Surrogate-model predictions

FeB-type ZrGe (110) on orthorhombic FeB (001) was studied in ML-predicted r²SCAN+rVV10, where its work of separation (WoS) equals 2.55 J m⁻².
cubic SrTl (110) on face-centered cubic Rh (111) was studied in ML-predicted r²SCAN+rVV10, where its work of separation (WoS) equals 2.84 J m⁻².